Estimates, from a fitted model

For each compound: ML-estimated high-frequency permittivity; ML-estimated total thermal conductivity [W/(m K)]
AlGa2N3 4.73 32.7
Al0.62In0.38P 8.0 16.8
AgAl3Ba9F28 2.13 1.25
CdMg3N3Rb 4.93 4.64
IrNaSe2 9.4 3.10
Hg2Li6S11Zn6 5.0 1.52
CdO4Sm2 4.13 2.77
Fe12Mg2O22Sr2 4.83 4.84
KTe2Yb 6.4 1.39
Al0.6272Ge0.0128In0.13Ga0.23N 4.58 12.1
F6Se 1.92 1.47
LiN7Sr4W2 5.3 2.64
BrGa 6.0 1.21
Rb4S17Sb8Zn3 6.4 0.77
GeLiO5Sb [Pnma, #62] 3.20 4.62
RhBr3 [C2/m] 6.0 1.98
CdTe0.97S0.03 7.2 3.17
K0.2Cs0.8Br 2.67 0.68
Y4FeS7 6.3 1.68
Hg3NiSe4 12.9 0.56
CaTi4Ni3O12 5.6 2.90
H2O3Ti 4.10 2.97
Ge3O12Y4 3.31 5.1
GaGeMg2N 12.4 8.5